amorphous SiO$_{2}$/HfO$_{2}$ stack with an oxide layer whose cations are 75% tungsten and 25% phosphorus
functional: ML-r²SCAN
remark: a learned potential made the glass; this method failed a lab check; the HfO2 is largely crystalline
threshold shift: -0.269 V